Estimated by a model fitted to DFT

ML-predicted r2SCAN run on C (Fd-3m), +1 state of the Cr interstitial, diamond-cubic finished: diffusion barrier = 2.05 eV
ML-r2SCAN run on In2O3, substitutional C on the O sublattice diffusing with a O vacancy in charge state 0, bixbyite finished: diffusion barrier = 2.11 eV
ML-r2SCAN run on zinc-blende ZnTe, mobile interstitial Sb carrying total charge 0 finished: energy barrier for diffusion (excluding formation) = 0.69 eV
ML-predicted HSE06 run on HfO2, Ru interstitial [+2], polar orthorhombic finished: long-range migration barrier = 3.23 eV